- Mo<sub>2</sub>B (101) (CuAl2 structure)–CuAu (101) interface: ML-r2SCAN+rVV10 (remark: this method failed a lab check) work of separation W<sub>sep</sub> 3.5 J/m²
- ZrSi<sub>2</sub> (001) (C49 structure)–Na (110) interface: ML-r2SCAN+rVV10 (remark: this method failed a lab check) work of separation W<sub>sep</sub> 1.2 J/m²
- Al-terminated V<sub>2</sub>AlC (0001) (211 MAX structure)–Pt<sub>3</sub>Sn (111) interface: ML-r2SCAN+rVV10 (remark: this method failed a lab check) work of separation W<sub>sep</sub> 3.6 J/m²
- Ga<sub>2</sub>O<sub>3</sub> (100) (β-gallia structure)–CoAl (110) interface: ML-r2SCAN+rVV10 (remark: this method failed a lab check) work of separation W<sub>sep</sub> 1.0 J/m²
- Be(0001) on ZrO2(101) (tetragonal zirconia structure): ML-r2SCAN+rVV10 (remark: this method failed a lab check) work of separation W<sub>sep</sub> 1.1 J/m²
- Sr(111) on TiB(210) (FeB structure): ML-r2SCAN+rVV10 (remark: this method failed a lab check) work of separation W<sub>sep</sub> 1.8 J/m²
- PtSi (011) (MnP structure)–Mo (110) interface: ML-r2SCAN+rVV10 (remark: this method failed a lab check) work of separation W<sub>sep</sub> 3.7 J/m²
- Cd(0001) on W2C(111) (ζ-Fe2N structure): ML-r2SCAN+rVV10 (remark: this method failed a lab check) work of separation W<sub>sep</sub> 2.2 J/m²
- CaF<sub>2</sub> (111) (fluorite structure)–CoAl (110) interface: ML-r2SCAN+rVV10 (remark: this method failed a lab check) work of separation W<sub>sep</sub> 0.4 J/m²
- Os(0001) on Mg-ended KMgF3(001) (cubic perovskite structure): ML-r2SCAN+rVV10 (remark: this method failed a lab check) work of separation W<sub>sep</sub> 0.6 J/m²
- KTaO<sub>3</sub> (110) (cubic perovskite structure)–NiAl (110) interface: ML-r2SCAN+rVV10 (remark: this method failed a lab check) work of separation W<sub>sep</sub> 0.9 J/m²
- Al<sub>2</sub>SiO<sub>5</sub> (101) (andalusite structure)–Re (0001) interface: ML-r2SCAN+rVV10 (remark: this method failed a lab check) work of separation W<sub>sep</sub> 1.0 J/m²
- TaC (001) (rock salt structure)–Ir (001) interface: ML-r2SCAN+rVV10 (remark: this method failed a lab check) work of separation W<sub>sep</sub> 4.2 J/m²
- Ir(111) on Mg-ended KMgF3(001) (cubic perovskite structure): ML-r2SCAN+rVV10 (remark: this method failed a lab check) work of separation W<sub>sep</sub> 0.6 J/m²
- IrSi (011) (MnP structure)–Sn (100) interface: ML-r2SCAN+rVV10 (remark: this method failed a lab check) work of separation W<sub>sep</sub> 1.8 J/m²
- NiGe (210) (MnP structure)–Sb (0001) interface: ML-r2SCAN+rVV10 (remark: this method failed a lab check) work of separation W<sub>sep</sub> 0.9 J/m²
- Hf-terminated HfB<sub>2</sub> (0001) (aluminium diboride structure)–Pb (001) interface: ML-r2SCAN+rVV10 (remark: this method failed a lab check) work of separation W<sub>sep</sub> 2.5 J/m²
- CdF<sub>2</sub> (111) (fluorite structure)–Zn (0001) interface: ML-r2SCAN+rVV10 (remark: this method failed a lab check) work of separation W<sub>sep</sub> 0.5 J/m²
- Ir(111) on HfC(001) (rock salt structure): ML-r2SCAN+rVV10 (remark: this method failed a lab check) work of separation W<sub>sep</sub> 3.5 J/m²
- Ta<sub>2</sub>B (101) (CuAl2 structure)–V (110) interface: ML-r2SCAN+rVV10 (remark: this method failed a lab check) work of separation W<sub>sep</sub> 5.0 J/m²
- Pd-terminated PdCoO<sub>2</sub> (0001) (delafossite structure)–Ce (001) interface: ML-r2SCAN+rVV10 (remark: this method failed a lab check) work of separation W<sub>sep</sub> 5.4 J/m²
- SnO<sub>2</sub> (101) (rutile structure)–Mo (110) interface: ML-r2SCAN+rVV10 (remark: this method failed a lab check) work of separation W<sub>sep</sub> 3.6 J/m²
- Zr-terminated Zr<sub>2</sub>SnC (0001) (211 MAX structure)–Au (111) interface: ML-r2SCAN+rVV10 (remark: this method failed a lab check) work of separation W<sub>sep</sub> 4.2 J/m²
- Ta<sub>2</sub>O<sub>5</sub> (100) (B-type pentoxide structure)–TiAl (101) interface: ML-r2SCAN+rVV10 (remark: this method failed a lab check) work of separation W<sub>sep</sub> 1.9 J/m²
- Cu(001) on N-ended Ti3AlN(111) (antiperovskite structure): ML-r2SCAN+rVV10 (remark: this method failed a lab check) work of separation W<sub>sep</sub> 3.2 J/m²
- Ni<sub>2</sub>B (112) (CuAl2 structure)–Ir (001) interface: ML-r2SCAN+rVV10 (remark: this method failed a lab check) work of separation W<sub>sep</sub> 5.0 J/m²
- CuAlO<sub>2</sub> (01−12) (delafossite structure)–CuZn (110) interface: ML-r2SCAN+rVV10 (remark: this method failed a lab check) work of separation W<sub>sep</sub> 1.0 J/m²
- Sb(0001) on CaWO4(112) (scheelite structure): ML-r2SCAN+rVV10 (remark: this method failed a lab check) work of separation W<sub>sep</sub> 0.3 J/m²
- LaGaO<sub>3</sub> (100) (orthorhombic perovskite structure)–Sr (111) interface: ML-r2SCAN+rVV10 (remark: this method failed a lab check) work of separation W<sub>sep</sub> 1.6 J/m²
- La(001) on Ca-ended CaZrO3(010) (orthorhombic perovskite structure): ML-r2SCAN+rVV10 (remark: this method failed a lab check) work of separation W<sub>sep</sub> 1.3 J/m²
- Pt3Sn(111) on ZrN(110) (rock salt structure): ML-r2SCAN+rVV10 (remark: this method failed a lab check) work of separation W<sub>sep</sub> 3.4 J/m²
- MgCO<sub>3</sub> (10−14) (calcite structure)–Tl (0001) interface: ML-r2SCAN+rVV10 (remark: this method failed a lab check) work of separation W<sub>sep</sub> 0.3 J/m²